Crystal	Symmetry	System	Method	Remark	Result
Ba4Mg3Al4FeAg4	Cmcm	-	ML-r²SCAN	-	estimated VBM–CBM gap 0.00 eV
SrGe2P2	P42mc	-	ML-r2SCAN+rVV10	-	me* 0.42 m_e
Be3Ba on amorphous Al2O3	-	-	ML-r²SCAN	a learned potential made the glass	work of separation W_sep without relaxation 1.97 J m-2
P-3m1 Pr2O3(01-11) on Immm CsS(101)	-	-	ML-r2SCAN+rVV10 with HSE06 band edges	4f levels left out	barrier height for holes going from Pr2O3 to CsS -1.07 eV
V5InC2	Immm	(001) surface	ML-r²SCAN	-	γ_surf 2.00 J m-2
Rb6CuSi2O8	P21	-	ML-r2SCAN and HSE06	-	static k value 7.3
AgGeF3	R3m	-	ML-r²SCAN	-	hole effective mass 2.21 m_e
Fm-3m Cu(111) on R-3m KSmS2(10-14)	-	-	ML-r2SCAN+rVV10 with HSE06 band edges	this method failed a lab check; 4f levels left out	φBn 0.70 eV
BL InSeBr	-	-	ML-r2SCAN+rVV10	this method failed a lab check	reversible work of separation per unit interface area 0.204 J m-2
β-AlInxGa1−xO3 (x = 0.5)/β-AlxIn1−xGaO3 (x = 0.5) interface, pseudomorphic on β-In2Te3(010)	-	-	an ML model of a dielectric-dependent hybrid + spin-orbit coupling	this method failed a lab check	barrier height for electrons going from β-AlIn0.5Ga0.5O3 to β-Al0.5In0.5GaO3 -0.11 eV
melt-quenched amorphous Si25.8Y10.6Ca1.5O47.7N14.3	-	-	ML-r²SCAN	a learned potential made the glass	low-frequency dielectric constant 9.4
melt-quenched amorphous Zr-La-Y-O (cation ratio Zr:La:Y = 67:24:9)	-	-	ML-r2SCAN+rVV10	a learned potential made the glass	ΔE_form -3.73 eV atom⁻¹
Sc2SiO5	P42/nmc	Sc_Si	ML-HSE	further charges may be stable	charge-state transition level (-/0) referenced to the VBM 0.93 eV
GaIrO4	P21/c	-	ML-r²SCAN	-	me* 2.09 m_e
Pr4As3	I-43d	-	ML-r2SCAN+rVV10	-	ΔEf -1.48 eV atom⁻¹
1L PtTe2 in contact with Pt(110)	-	-	ML-r2SCAN+rVV10 with HSE06 band edges	this method failed a lab check	φBn 1.02 eV